# ML estimates for possibly hypothetical materials (not first-principles results)

[ML-r2SCAN+rVV10] IrMo3Te4S4 (space group P-6m2): largest phonon band gap = 19 1/cm